## Li2SrGeO4 (space group No. 121), (001) slab, from the bulk band edges
ML-DFT-HSE06 results
EA: -0.41 eV

## ZnBeSe2 (space group No. 115), (102) slab, from the bulk band edges
ML-DFT-r2SCAN results
EA: 2.98 eV

## MgY2GeN4 (space group No. 121), (001) slab, from the bulk band edges
ML-DFT-r2SCAN results
EA: 1.07 eV

## BaSrSnSe4 (space group Ama2), (100) surface, from the bulk band edges
ML-DFT-HSE06 results
EA: 2.28 eV

## BeAlTiO4 (space group No. 5), (131) slab, from the bulk band edges
ML-r2SCAN+U results
EA: 2.80 eV

## C7H6AgF3N4O3Se (space group No. 4), (100) slab, from the bulk band edges
ML-DFT-HSE06 results
EA: 1.92 eV

## Na2SnF6 (space group No. 136), (101) slab, from the bulk band edges
ML-DFT-r2SCAN results
EA: 3.05 eV

## MgZnSi2Sb4 (space group I-4), (102) surface, from the bulk band edges
ML-DFT-HSE06 results
EA: 3.67 eV